Product: Zn$_{0.7}$S$_{0.84}$Ga$_{0.3}$P$_{0.16}$
ML-estimated band gap energy: 3.26 electron-volts
Product: Hg$_{0.54}$Zn$_{0.46}$Te
ML-estimated band gap energy: 0.49 electron-volts
Product: ScTlS1.9Te0.1
ML-estimated band gap energy: 1.52 electron-volts
Product: Ba$_{0.9}$Mn$_{0.1}$SnO$_3$
ML-estimated band gap energy: 2.67 electron-volts